Calculated results with some random noise added

monoclinic HfO2 (P21/c), Lu at a site normally held by Hf immediately neighbouring an empty O lattice site by approximate HSE06 -> binding energy of the pair in charge state -2 -0.69 eV